LiAg2NbSe4 [P-42m, no. 111], Sr_{Ag} center, in the growth that favours it most
functional: ML-r2SCAN+rVV10 with HSE06 band edges
remark: further charges may be stable
formation energy with the Fermi level at midgap: 2.29 eV

interface of germanium with GaSb0.5As0.5 (substrate: Si0.875Ge0.125(001))
functional: ML-HSE06 + spin-orbit coupling
remark: this method failed a lab check
conduction-band edge of GaAs0.5Sb0.5 above that of Ge: 0.01 eV

Cd2TiO4 [Pbam, no. 55], (111) face, from the bulk band edges
functional: ML-hybrid DFT (HSE06)
E_vac − E_VBM: 6.52 eV

single-layer titanium trisulfide on a nickel disilicide (110) electrode
functional: ML-r2SCAN+rVV10
unrelaxed work of separation W_sep: 0.56 J/m^2

Ru4Si3(001)/lead selenide (100)
functional: ML-r2SCAN+rVV10 with HSE06 band edges
remark: this method failed a lab check
Schottky barrier Φn: -0.13 eV

Ti2MnRh3 [Pmmm, no. 47]
functional: ML-DFT (r2SCAN)
bulk resistivity at room temperature: 24.7 micro-ohm cm

indium monosulfide (010) with an arsenic telluride (201) overlayer
functional: ML-r2SCAN+rVV10 with HSE06 band edges
valence-band edge of As2Te3 above that of InS: 1.00 eV

C14H12Cl2As2Pb [C2/c, no. 15]
functional: ML-r2SCAN+rVV10
estimated band gap: 3.02 eV

CaMgAuIn [Amm2]
functional: ML-DFT (r2SCAN)
plasma energy ħω_p: 4.69 eV

Ti2MnRh2NiGa2 [C2]
functional: ML-DFT (r2SCAN)
bulk resistivity at room temperature: 58 micro-ohm cm

AgBi(SO4)2 [C2/m, no. 12]
functional: ML-hybrid DFT (HSE06)
estimated band gap: 4.71 eV

Nb3V2Ge3C [P63/mcm, no. 193], (20-23) face
functional: an ML model of the study of adsorption in HSE06+D4 (starting from r2SCAN's structures)
adsorption energy of oxygen from HSE06 with the D4 dispersion correction: -1.80 eV

gallium arsenide (111)A with a dicalcium stannide (001) overlayer, fit 2
functional: ML-r2SCAN+rVV10 with HSE06 band edges
valence-band edge of Ca2Sn above that of GaAs: 0.75 eV

GaSc3P4 [P-43m], Ga vacancy
functional: ML-hybrid DFT (HSE06)
remark: further charges may be stable
(−1/0) level relative to the valence band maximum: 0.80 eV

Al2Cd3Ag2Sn [Pmma]
functional: ML-DFT (r2SCAN)
ΔEf: 0.05 eV atom⁻¹

strontium(0001)/Cu2CdSiTe4(001)
functional: ML-r2SCAN+rVV10 with HSE06 band edges
remark: this method failed a lab check
Schottky barrier Φn: 0.59 eV